A fitted model's guesses (not first-principles results)

- Ga (Fm-3m), dilute Cu solute: ML-r2SCAN solution energy relative to the elemental solute 0.13 eV
- W, dilute O impurity: ML-r2SCAN solution energy relative to the elemental solute 1.21 eV